Estimated by a model fitted to DFT

cubic Al (110) on a cubic Au (111) substrate | estimated r2SCAN+rVV10 | work of separation: 2.52 J/m2
Pca21 HfO2(210) on R-3m B6O(01-12) | estimated r2SCAN+rVV10 | work of separation: 2.88 J/m2
cubic ZrRh3 (110) on a tetragonal Zr5Te4 (100) substrate | estimated r2SCAN+rVV10 | work of separation: 3.45 J/m2
Pm-3m Ba3SnO(111) on P63/mmc AuSn(0001) | estimated r2SCAN+rVV10 | work of separation: 2.16 J/m2
hexagonal Co (0001) on a tetragonal Hf2Si (211) substrate | estimated r2SCAN+rVV10 | work of separation: 4.17 J/m2
cubic V3Sb (110) on an orthorhombic PtGe2 (110) substrate | estimated r2SCAN+rVV10 | work of separation: 4.49 J/m2
hexagonal WC (10-11) on a tetragonal NbP (101) substrate | estimated r2SCAN+rVV10 | work of separation: 3.75 J/m2
Ba(110) on ZnWO4(010) (wolframite structure) | estimated r2SCAN+rVV10 (remark: this method failed a lab check: a work of adhesion's change between two substrates) | work of separation: 1.45 J/m2